Estimated by a model fitted to DFT

{"formula": "monoclinic HfO₂", "sg": "P2₁/c", "case": "Cu–O defect pair (Cuᵢ–Oᵢ)", "xc": "ML-predicted HSE06", "remark": "shallow levels aren't counted", "ε(-1/-3) − Ev [eV]": 5.25}
{"formula": "cubic Y₂O₃", "sg": "Ia-3", "case": "Ti–vacancy defect pair (Ti(Y)–V(O))", "xc": "surrogate HSE06", "remark": "shallow levels aren't counted", "ε(0/-1) − Ev [eV]": 4.9}
{"formula": "diamond (C)", "case": "C–Ni defect pair (Cᵢ–Niᵢ)", "xc": "estimated HSE06", "remark": "shallow levels aren't counted", "ε(-1/-2) − Ev [eV]": 5.19}
{"formula": "β-Ga₂O₃", "sg": "C2/m", "case": "Al–Sb defect pair (Al(Ga)–Sb(Ga))", "xc": "ML-HSE06", "remark": "shallow levels aren't counted", "ε(+2/0) − Ev [eV]": 3.39}
{"formula": "rutile SnO₂", "sg": "P4₂/mnm", "case": "In–Si defect pair (In(Sn)–Si(Sn))", "xc": "ML-predicted HSE06", "remark": "shallow levels aren't counted", "ε(0/-1) − Ev [eV]": 1.04}
{"formula": "hexagonal BN", "case": "La–Sr defect pair (La(B)–Sr(B))", "xc": "ML-predicted HSE06", "remark": "shallow levels aren't counted", "ε(0/-1) − Ev [eV]": 2.76}
{"formula": "hexagonal La₂O₃", "sg": "P-3m1", "case": "Hf–Zn defect pair (Hf(La)–Zn(La))", "xc": "surrogate HSE06", "remark": "shallow levels aren't counted", "ε(+2/+1) − Ev [eV]": 0.71}
{"formula": "zinc-blende SiGe", "sg": "F-43m", "case": "As on Si's site next to interstitial C, an ordered alloy", "xc": "ML-estimated HSE06", "remark": "shallow levels aren't counted", "ε(+1/0) − Ev [eV]": 0.51}
{"formula": "α-Al₂O₃", "sg": "R-3c", "case": "Cl–K defect pair (Cl(O)–Kᵢ)", "xc": "ML-estimated HSE06", "remark": "shallow levels aren't counted", "ε(+2/0) − Ev [eV]": 7.02}
{"formula": "4H-SiC", "sg": "P63mc", "case": "interstitial Fe next to interstitial N", "xc": "ML-estimated HSE06", "remark": "shallow levels aren't counted", "ε(0/-1) − Ev [eV]": 2.89}
{"formula": "GaAs", "case": "F–F defect pair (F(As)–Fᵢ)", "xc": "ML-estimated HSE06", "remark": "shallow levels aren't counted", "ε(+1/-1) − Ev [eV]": 1.19}
{"formula": "AlN", "case": "Fe–Mg defect pair (Fe(Al)–Mg(Al))", "xc": "ML-estimated HSE06", "remark": "shallow levels aren't counted", "ε(-1/-2) − Ev [eV]": 3.98}